# A fitted model's guesses for materials that may not exist (not calculations)

We ran ML-r²SCAN+rVV10 on Pr<sub>2</sub>Ga<sub>4</sub>O<sub>8</sub>BrCl (space group P1) and found that its incompressibility is 92 GPa.

When the (10-10) surface of K2Sc6Te9 (space group P-3m1) is calculated with ML-r²SCAN+rVV10, the surface energy is 0.57 J/m².